# Estimates from a network trained on simulations for known or invented materials (not simulated directly)

With ML-r2SCAN meta-GGA, we obtain for LiSr5GdMg5O12 in P21/m a bulk elastic modulus of 111 GPa.

Calculations on Ag2ScRuO5 in C2/m with ML-r2SCAN meta-GGA yield a bulk elastic modulus of 119 GPa.

With ML-r2SCAN meta-GGA, we obtain for Pd8Al17Si4 in I41/a a bulk elastic modulus of 126 GPa.

Calculations on Ba3MgGa in Cmcm with ML-r2SCAN+rVV10 yield a bulk elastic modulus of 15.9 GPa.

With ML-r2SCAN meta-GGA, we obtain for TiRhIr6 in Fm-3m a bulk elastic modulus of 341 GPa.

With ML-r2SCAN meta-GGA, we obtain for Na4OsN3 in P21/c a bulk elastic modulus of 46.2 GPa.

With ML-r2SCAN meta-GGA, we obtain for Hg6Ti2O7 in P4/nmm a bulk elastic modulus of 65 GPa.

With ML-r2SCAN meta-GGA, we obtain for Mg2ScSnGe2Pt2Rh in Pmmn a bulk elastic modulus of 121 GPa.

With ML-r2SCAN meta-GGA, we obtain for GaBr3 in Cmc21 a bulk elastic modulus of 8.0 GPa.

Calculations on Ti4MnCu4S11 in P2221 with ML-r2SCAN+rVV10 yield a bulk elastic modulus of 86 GPa.

With ML-r2SCAN meta-GGA, we obtain for Mn5Ga3 in P4/mmm a bulk elastic modulus of 86 GPa.

With ML-r2SCAN meta-GGA, we obtain for Ca3Pd7Cu2 in R-3m a bulk elastic modulus of 111 GPa.

Calculations on SiAsS in P-1 with ML-r2SCAN+rVV10 yield a bulk elastic modulus of 24.3 GPa.

With ML-r2SCAN+rVV10, we obtain for LiSc(ThN2)2 in Pbcn a bulk elastic modulus of 154 GPa.

Calculations on Sc6Sb5Te in P4/mmm with ML-r2SCAN meta-GGA yield a bulk elastic modulus of 70 GPa.

Calculations on Mg4SiC3 in P-4m2 with ML-r2SCAN meta-GGA yield a bulk elastic modulus of 115 GPa.